{"formula": "Rh7ScP3", "sg": "I4/mmm", "xc": "ML-DFT (PBEsol)", "predicted band gap [eV]": 0.00}
{"formula": "YGaAuZn", "sg": "F-43m", "xc": "ML-r2SCAN meta-GGA", "rigidity modulus [GPa]": 20.7}
{"formula": "aluminum silicon strontium oxide glass (Al0.72Si0.2Sr0.08O1.56)", "xc": "ML-r2SCAN meta-GGA", "remark": "a learned potential made the glass", "ε(0)": 7.8}
{"formula": "Sr2Zn3Ag2", "sg": "C2/m", "xc": "ML-r2SCAN meta-GGA", "rigidity modulus [GPa]": 17.4}